## RaSb in P-62m
ML-r2SCAN with spin–orbit coupling results
r2SCAN-calculated gap including spin-orbit effects: 0.38 eV

## RaCrO4 in I41/a
ML-r2SCAN shifted to the HSE06 gap results
direct absorption onset at α = 1 μm⁻¹: 4.28 eV